Surrogate-model predictions

| Formula | Case | Theory | Result |
|---|---|---|---|
| cubic BAs | As_B-Sr_B complex | ML-estimated HSE06 | neutral complex dissociation energy 0.98 eV |
| monoclinic ZrO2 | La at a Zr site next to Zr replacing an O atom | ML-predicted HSE06 | binding energy (positive if they attract) (La_Zr(-1) + Zr_O(+1) → La_Zr–Zr_O(0)) 0.95 eV |